| Formula | Space group | Theory | E_coh [eV atom⁻¹] |
|---|---|---|---|
| orthorhombic InLi5O4 | #59 | ML-r2SCAN | 4.10 |
| rhombohedral Al11Cu28Zn12 | #160 | ML-r2SCAN | 3.40 |
| monoclinic AuPt3V2 | #12 | ML-r2SCAN | 5.44 |
| orthorhombic Cs3Se8Ti15Zn16 | #42 | ML-r2SCAN | 3.41 |
| hexagonal FePdSc | #189 | ML-r2SCAN | 4.70 |
| AgPdRhF6 | P312 | ML-r2SCAN | 3.49 |
| monoclinic Hf7N14Sn2Zn5 | #12 | ML-r2SCAN | 5.61 |
| tetragonal Ca5In4La | #123 | ML-r2SCAN | 2.82 |
| ScIn2Te2SeIBr2 | Pmmn | ML-r2SCAN | 3.25 |
| GdCu4As2 | P42/mnm | ML-r2SCAN | 4.09 |
| triclinic Cl4TcTl | #2 | ML-r2SCAN+rVV10 | 3.48 |
| monoclinic FHfInO3 | #14 | ML-r2SCAN | 6.08 |
| triclinic Be8CdCl2H12N6O6 | #2 | ML-r2SCAN+rVV10 | 4.40 |
| tetragonal Ge2InZr2 | #127 | ML-r2SCAN | 4.84 |
| triclinic Cd2I3Li2P | #2 | ML-r2SCAN+rVV10 | 2.52 |
| rhombohedral AlO6Sm3 | #146 | ML-r2SCAN | 6.85 |
| WCo2Ir | Cmcm | ML-r2SCAN | 6.27 |
| RaSnO3 | P212121 | ML-r2SCAN | 4.92 |
| YCoNi6Sn15 | P4 | ML-r2SCAN | 3.83 |
| La5Fr2Mg | Pbam | ML-r2SCAN | 2.84 |
| orthorhombic CaGa3Pt5 | #63 | ML-r2SCAN | 5.06 |
| monoclinic Ge2Ni3Sr | #12 | ML-r2SCAN | 4.32 |
| hexagonal Ge3OsRuSi3Y2 | #194 | ML-r2SCAN | 5.42 |
| trigonal EuBr2·6H2O | #150 | ML-r2SCAN+rVV10 | 3.70 |